Machine-learning estimates, not calculations

ML-DFT-HSE06 gives the (Ba_Ca + Be_Ca) complex in cubic calcium difluoride a pairing energy ((Ba_Ca–Be_Ca)⁰ formed from Ba_Ca⁰ + Be_Ca⁰, energy cost of separating the pair) of 0.49 eV.
estimated DFT-HSE06 predicts that the (Te_O + Cuᵢ) complex in zircon (ZrSiO₄) has a pairing energy ((Te_O–Cuᵢ)⁻¹ formed from Te_O⁰ + Cuᵢ⁻¹, energy cost of separating the pair) of 0.95 eV.
surrogate DFT-r2SCAN gives diffusion of interstitial cobalt in hexagonal boron nitride (+2 charge state) a migration barrier of 0.44 eV.
ML-estimated DFT-HSE06 gives the (Mn_Hf + Si_O) complex in orthorhombic hafnium dioxide (space group Pca2₁) (remark: shallow levels aren't counted) a (+4/+3) CTL above the VBM of 2.34 eV.
estimated DFT-HSE06 predicts that tin-site strontium adjacent to an interstitial vanadium atom in α-stannous oxide (space group P4/nmm) has a pairing energy (E_F at the VBM, energy cost of separating the pair) of 0.15 eV.
surrogate DFT-HSE06 gives the (Na_Zr + S_O) complex in monoclinic zirconium oxide (space group P2₁/c) (remark: shallow levels aren't counted) a (+5/+3) CTL above the VBM of 1.11 eV.
ML-DFT-HSE06 predicts that the (Hᵢ + Liᵢ) complex in α-quartz silicon dioxide has a pairing energy ((Hᵢ–Liᵢ)⁺² formed from Hᵢ⁺¹ + Liᵢ⁺¹, energy cost of separating the pair) of -1.15 eV.
estimated DFT-HSE06 predicts that the (Zn_Ge + Naᵢ) complex in germanium has a pairing energy ((Zn_Ge–Naᵢ)⁻¹ formed from Zn_Ge⁻² + Naᵢ⁺¹, energy cost of separating the pair) of 0.71 eV.
surrogate DFT-HSE06 predicts that the (Cl_C + Zn_C) complex in 4H-carborundum has a pairing energy ((Cl_C–Zn_C)⁻¹ formed from Cl_C⁺¹ + Zn_C⁻², energy cost of separating the pair) of 1.47 eV.
estimated DFT-HSE06 predicts that the (Mn_Al + S_O) complex in theta-aluminium oxide (remark: shallow levels aren't counted) has a (0/-1) CTL above the VBM of 3.53 eV.
surrogate DFT-HSE06 gives Sr on Hf's site next to Te on O's site in HfZrO4 (space group Pc) (an ordered alloy) a pairing energy (E_F at the CBM, energy cost of separating the pair) of 0.17 eV.
ML-estimated DFT-HSE06 predicts that the (La_In + Fᵢ) complex in monoclinic indium gallium zinc oxide (space group P2/m) (ordered alloy) has a pairing energy ((La_In–Fᵢ)⁺¹ formed from La_In⁰ + Fᵢ⁺¹, energy cost of separating the pair) of 0.66 eV.
estimated DFT-r2SCAN predicts that Mn migration by the vacancy mechanism in InP (space group F-43m) (zinc-blende, on In's site, paired with a vacancy of In, charge -3) has a migration barrier of 1.81 eV.
ML-estimated DFT-HSE06 gives Hf on Si's site next to a vacancy of Si in β-Si3N4 (space group P63/m) a pairing energy ((Hf_Si–V_Si)⁻² formed from Hf_Si⁰ + V_Si⁻², energy cost of separating the pair) of 1.35 eV.
estimated DFT-HSE06 predicts that an interstitial lithium atom adjacent to an interstitial vanadium atom in cubic diamond (carbon) (remark: shallow levels aren't counted) has a (0/-1) CTL above the VBM of 5.28 eV.
ML-DFT-HSE06 gives the (Cuᵢ + Liᵢ) complex in cubic yttrium(III) oxide (remark: shallow levels aren't counted) a (+3/+2) CTL above the VBM of 1.78 eV.
estimated DFT-HSE06 gives the (K_Al + Sr_Al) complex in aluminium nitride (remark: shallow levels aren't counted) a (-1/-2) CTL above the VBM of 2.24 eV.
surrogate DFT-HSE06 predicts that the (Sc_Ga + Fᵢ) complex in gallium(III) phosphide has a pairing energy (E_F at the CBM, energy cost of separating the pair) of 0.46 eV.
ML-DFT-HSE06 predicts that the (Re_In + Mnᵢ) complex in bixbyite indium sesquioxide has a pairing energy ((Re_In–Mnᵢ)⁺⁶ formed from Re_In⁺⁴ + Mnᵢ⁺², energy cost of separating the pair) of -2.39 eV.
ML-DFT-HSE06 gives diffusion of the Nb_Ga-V_Ga complex in β-gallia (-1 charge state) a migration barrier of 2.45 eV.
ML-DFT-r2SCAN gives diffusion of the Te_O-V_O complex in zircon-type hafnium orthosilicate (-2 charge state) a migration barrier of 4.46 eV.
ML-predicted DFT-HSE06 predicts that the (Al_Zn + C_O) complex in zinc(II) oxide has a pairing energy ((Al_Zn–C_O)⁺³ formed from Al_Zn⁺¹ + C_O⁺², energy cost of separating the pair) of -1.17 eV.
estimated DFT-HSE06 predicts that La on Sr's site next to Nb on Ti's site in tetragonal SrTiO3 (space group I4/mcm) has a pairing energy (E_F at the CBM, energy cost of separating the pair) of -0.16 eV.
estimated DFT-HSE06 predicts that the (Ag_Ga + Be_Ga) complex in gallium(III) nitride (remark: shallow levels aren't counted) has a (+1/0) CTL above the VBM of 0.2 eV.
ML-estimated DFT-r2SCAN gives Li migration by the vacancy mechanism in TaN (space group P-6m2) (WC-type, on Ta's site, paired with a vacancy of Ta) a migration barrier of 2.95 eV.
surrogate DFT-HSE06 gives Be on Ge's site next to Ga on Ge's site in rutile GeO2 (space group P42/mnm) (remark: shallow levels aren't counted) a (+1/0) CTL above the VBM of 0.24 eV.
estimated DFT-HSE06 gives Sr on Ti's site next to W on Ti's site in anatase TiO2 (space group I41/amd) (remark: shallow levels aren't counted) a (+2/0) CTL above the VBM of 1.17 eV.
ML-predicted DFT-r2SCAN predicts that diffusion of interstitial chromium in zinc(II) selenide (+1 charge state) has a migration barrier of 0.56 eV.
ML-estimated DFT-HSE06 gives Li on Ga's site next to a vacancy of In in CuAu-I ordered InGaAs2 (space group P-4m2) (an ordered alloy) a pairing energy ((Li_Ga–V_In)⁰ formed from Li_Ga⁰ + V_In⁰, energy cost of separating the pair) of 1.12 eV.
surrogate DFT-HSE06 gives Pd migration by the interstitial mechanism in GaSb (space group F-43m) (zinc-blende, charge 0) a migration barrier of 0.28 eV.
ML-estimated DFT-HSE06 predicts that interstitial Mn next to interstitial Na in diamond cubic Si (space group Fd-3m) has a pairing energy (E_F at the CBM, energy cost of separating the pair) of 0.35 eV.